Estimated by a model fitted to DFT

Calculations on Fm-3m Co2MnGa(100) on P4/mbm Hf3Si2(111) with ML-predicted r2SCAN+rVV10 yield a work of separation of 4.27 J/m².
With ML-predicted r2SCAN+rVV10, we obtain for the Ag (110)/TmAu (111) interface a work of separation of 2.33 J/m².
Calculations on Ta(110) on YVO4(110) (zircon structure) with ML-predicted r2SCAN+rVV10 (remark: this method failed a lab check: a work of adhesion's change between two substrates) yield a work of separation of 2.09 J/m².
With ML-predicted r2SCAN+rVV10, we obtain for I41/amd Mo2N(101) on Pnma Ni2Ge(001) a work of separation of 4.98 J/m².
Calculations on the Cu3Sn (001)/BaCO3 (001) interface with ML-predicted r2SCAN+rVV10 (remark: this method failed a lab check: work of separation) yield a work of separation of 0.47 J/m².
With ML-predicted r2SCAN+rVV10, we obtain for Fm-3m LaMg3(100) on R-3m Bi2GeTe4(0001) (remark: this method failed a lab check: work of separation) a work of separation of 1.78 J/m².
With ML-predicted r2SCAN+rVV10, we obtain for the NdCd (110)/FePd (001) interface a work of separation of 2.98 J/m².
With ML-predicted r2SCAN+rVV10, we obtain for R-3m Pt3Te4(0001) on P63/mmc SrIn2P2(0001) (remark: this method failed a lab check: work of separation) a work of separation of 1.41 J/m².
With ML-predicted r2SCAN+rVV10, we obtain for P213 ZrOS(110) on Fd-3m ZnCr2O4(110) a work of separation of 2 J/m².
With ML-predicted r2SCAN+rVV10, we obtain for the Bi2O2Se (103)/Cu3TaTe4 (110) interface a work of separation of 0.6 J/m².
With ML-predicted r2SCAN+rVV10, we obtain for Cd (0001)/CaWO4 (001) (scheelite type) (remark: this method failed a lab check: a work of adhesion's change between two substrates) a work of separation of 0.36 J/m².
With ML-predicted r2SCAN+rVV10, we obtain for the Cs2HgO2 (001)/K2SnCl6 (100) interface a work of separation of 0.23 J/m².